Neural-network predictions for real and hypothetical materials.

At the ML-HSE06 hybrid DFT level, Li₄ReMoCl₁₂ in P3̄1m, #162 shows an estimated bandgap of 2.22 eV.

At the ML-r2SCAN+rVV10 level, Cs₂Ga₂P₂S₉ in P6₃/mmc, #194 shows a compression modulus of 16.6 GPa.

According to ML-HSE06 hybrid DFT, Zr₄O₅N₂ in P1, #1 has an estimated bandgap of 3.91 eV.

According to ML-r2SCAN meta-GGA, Ag and Cd on each other's sites in Ag2CdGeTe4 in Pmn21 (charge: 0) has an antisite pair formation energy (nearby sites) of 0.12 eV.

At the ML-r2SCAN meta-GGA level, an Y contact to 6H-SiC(0001̄) shows an interfacial energy σ of 0.73 J m-2.

At the ML-r2SCAN meta-GGA level, Zr₆RhGa in R3̄, #148 shows an unscreened plasma frequency of 2.98 eV.

At the ML-r2SCAN with HSE06's shift level, amorphous Hf₀.₅₈Si₀.₂₆Ta₀.₁₆O₂.₀₈ (remark: a learned potential made the glass; this method failed a lab check) shows an estimated E_g (Tauc) of 5.19 eV.

According to an ML model of the study of a defect (r2SCAN+rVV10, against HSE06's band edges), a nitrogen atom occupying a carbon lattice site in CsRbC₂ in Pnma, #62 (remark: further charges may be stable) has a defect formation energy E_f (E_F at midgap, most favorable chemical potentials) of 0.64 eV.

According to ML-r2SCAN meta-GGA, a (101) slab of La₄ScCo₁₁Si₃B₈ in Fmmm, #69 has a work function φ of 3.59 eV.

According to ML-r2SCAN+rVV10 with HSE06 band edges, In(101) on YVO₄(110) has a Schottky barrier Φ_n of 0.24 eV.

At the ML-r2SCAN meta-GGA level, IrPtGa₃ in Pnc2, #30 shows an estimated bandgap of 0.00 eV.

According to ML-r2SCAN+U, Ti₂GeO₅ in Pnma, #62 has a formation enthalpy of -2.73 eV atom⁻¹.

According to ML-r2SCAN+rVV10 with HSE06 band edges, PdSe₂ monolayer contacted by ZrN(100) (remark: this method failed a lab check) has a Schottky barrier Φ_n of 0.93 eV.

According to ML-r2SCAN meta-GGA, a (100) slab of Zr₃TaN₂ in Cmcm, #63 has a surface energy of 2.35 J m-2.

According to ML-r2SCAN meta-GGA, Hf in dilute solid solution in face-centered cubic zinc has a solution energy referenced to the solute's elemental chemical potential of -0.21 eV.

At the ML-r2SCAN+rVV10 level, VCo2Ni5AsSe6 in P3m1 shows an estimated bandgap of 0.00 eV.